# Predictions of a model fitted to DFT for real and hypothetical materials (not calculations)

With ML-r²SCAN, we obtain for Ti-doped Pd at 900 K a free energy of segregation to grain boundaries of 0.00 eV.
Calculations on S-doped Cu at 400 K with ML-r²SCAN yield a free energy of segregation to grain boundaries of -1.04 eV.
With ML-r²SCAN, we obtain for Be-doped Au at 800 K a free energy of segregation to grain boundaries of -0.52 eV.
With ML-r²SCAN, we obtain for O-doped Ag at 550 K a free energy of segregation to grain boundaries of -0.37 eV.
Calculations on Al-doped Pt at 650 K with ML-r²SCAN yield a free energy of segregation to grain boundaries of -0.01 eV.
With ML-r²SCAN, we obtain for Pd in Mo at 800 K a free energy of segregation to grain boundaries of -1.14 eV.
Calculations on Al-doped Rh at 600 K with ML-r²SCAN yield a free energy of segregation to grain boundaries of -0.18 eV.
Calculations on Hf-doped Co at 450 K with ML-r²SCAN yield a free energy of segregation to grain boundaries of -0.78 eV.